Predictions of a model fitted to DFT (not calculations)

Calculations on NaNpNbO4(SO4) in I-4, no. 82 with ML-r2SCAN yield an atomisation energy per atom of 5.70 eV per atom.